Estimated by a model fitted to DFT

1. trigonal Ta2C(0001)/trigonal Pr2O2S(0001): ML-r²SCAN+rVV10 (remark: this method failed a lab check: work of separation) ideal work of separation (W_sep) 2.05 J/m²